crystal	space group	theory	remark	result
BaNiI₄(1 2 3) surface	I4₁/a	ML-r2SCAN+rVV10	-	E_surf 0.25 J/m^2
NiZn/AlN(0001) metal-semiconductor junction	-	ML-r2SCAN with HSE06 band edges	this method failed a lab check	φ_Bn 2.56 eV